Estimates, from a fitted model

Columns: ML-estimated formation enthalpy [eV atom⁻¹]; ML-estimated volume per atom [Å³]
Th2SeAs2 -1.7, 26.2
UAu5 -0.21, 19.05
U0.9Yb2.1O6 -3.7, 13.26
Tb2U3O12 -3.5, 14.60
PuIn9Co3Pt3 -0.39, 19.13
UAl5Pt2 -0.8, 17.37
U1.2Ti1.8O6 -3.5, 12.47
PuSeO4 [I41/amd] -2.2, 14.58
Th5Ga4 -0.56, 26.2
Cs2US4 -1.6, 32.7
PoS2 -0.05, 25.9
PuCl4 -2.0, 27.7
ThHf2F12 -4.1, 14.01
Pu3Ni -0.26, 22.8
Np3F -1.2, 21.0
Np2Cu3Cl8 -1.6, 23.4
Li2PaI7 -1.2, 37.3
Cs2TlPuCl6 -2.1, 36.0
NdUN3 -1.6, 14.68
U13Si4 -0.25, 19.90
Tb2Th2Ge2Bi4O17 -2.5, 14.59
RbPuAg2Se3 -1.1, 27.1
NpH2 -0.50, 12.42
U5As14O36 -2.0, 15.30
UMoS6 -1.0, 22.5